Estimates for ideal, clean interfaces

monoclinic TiO(001) deposited on cubic GaN(110) was studied in ML-r²SCAN+rVV10 (remark: this method failed a lab check: work of separation), where its work of separation (WoS) equals 2.83 J m⁻².
Within ML-r²SCAN+rVV10, tetragonal TiAl(001) deposited on hexagonal YbSi2(11-20) is found to have a work of separation (WoS) of 3.16 J m⁻².
Au(001) on MoB(110) (α-MoB structure) was studied in ML-r²SCAN+rVV10 (remark: this method has passed no lab check, and failed one on pairs that react), where its interfacial cleavage energy equals 2.65 J m⁻².
cubic Mo3Ge(100) deposited on cubic TaC(100) was studied in ML-r²SCAN+rVV10, where its work of separation (WoS) equals 2.98 J m⁻².
Within ML-r²SCAN+rVV10, Cmcm HfGe2(010) on I4/mmm La2BiO2(103) is found to have a work of separation (WoS) of 1.48 J m⁻².
Within ML-r²SCAN+rVV10, the CoSi(001) (FeSi type)–V(110) interface (remark: this method has passed no lab check, and failed one on pairs that react) is found to have an interfacial cleavage energy of 4.96 J m⁻².
cubic Cu(111) deposited on cubic CdTe(110) was studied in ML-r²SCAN+rVV10 (remark: this method failed a lab check: work of separation), where its work of separation (WoS) equals 1.14 J m⁻².
Within ML-r²SCAN+rVV10, monoclinic CuAl(10-1) deposited on cubic ScPt3(100) is found to have a work of separation (WoS) of 4.42 J m⁻².
cubic RuTe2(110) deposited on rhombohedral RbLaO2(0001) was studied in ML-r²SCAN+rVV10, where its work of separation (WoS) equals 0.4 J m⁻².
Within ML-r²SCAN+rVV10, orthorhombic Y4C5(010) deposited on rhombohedral SrSn2As2(0001) is found to have a work of separation (WoS) of 1.24 J m⁻².
Within ML-r²SCAN+rVV10, cubic ScRh3(100) deposited on cubic LaMg3(100) is found to have a work of separation (WoS) of 3.7 J m⁻².
Within ML-r²SCAN+rVV10, hexagonal LaCu2(10-11) deposited on tetragonal TiGa3(001) is found to have a work of separation (WoS) of 2.42 J m⁻².
Within ML-r²SCAN+rVV10, monoclinic Cu6Sn5(001) deposited on orthorhombic Pd7Se4(010) is found to have a work of separation (WoS) of 2.39 J m⁻².
cubic Mo(110) deposited on orthorhombic BiTaO4(010) was studied in ML-r²SCAN+rVV10 (remark: this method failed a lab check: work of separation), where its work of separation (WoS) equals 1.01 J m⁻².
Within ML-r²SCAN+rVV10, tetragonal Ta4N5(100) deposited on cubic Co(100) is found to have a work of separation (WoS) of 2.72 J m⁻².
cubic V(100) deposited on cubic YB12(110) was studied in ML-r²SCAN+rVV10, where its work of separation (WoS) equals 6.19 J m⁻².